Machine-learning estimates, not calculations

{"compound": "AlN(11-20) grown on Ag2BaSnSe4(001)", "method": "estimated r2SCAN+rVV10", "ideal work of separation [J/m2]": 0.86}
{"compound": "YGe(111) grown on PrMg(111)", "method": "estimated r2SCAN+rVV10", "ideal work of separation [J/m2]": 1.74}